Estimates, from a fitted model

Columns: ML-estimated modulus of elasticity [GPa]; ML-estimated Debye temperature θ_D [K]
Ti0.8Hf0.2Zr3C4, 402 704
Na2Al2H9NO11, 47.6 457
Co3AlN, 255 500
Ti0.9Al0.1, 134 428
Ta0.8Nb0.2C0.93 (Fm-3m, cubic), 500 615
In6MnGd6Ba5O24, 153 372
Zr2Al2B3Se3, 165 406
CrCa3S6, 62 324
Fe3.49Ge0.51N0.95, 197 409
Hf0.011Ta0.209Ti0.54V0.24C, 480 749
Cr5As4Te, 129 316
ScNi4La, 120 303
TiCdNi2Sb2 (F-43m), 122 299
Ga2GeO4, 81 353
C2Hf, 302 511
Zn2Hf2Tm2I4O19, 98 303